crystal; space group; case; theory; result
Ca3Si9B36O; R3m, rhombohedral; -; ML-DFT (r2SCAN); effective mass (holes) 0.82 m_0
Y2CsAsS2; P-3m1, trigonal; (01-13) slab; ML-DFT (r2SCAN); valence band maximum below the vacuum level 3.62 eV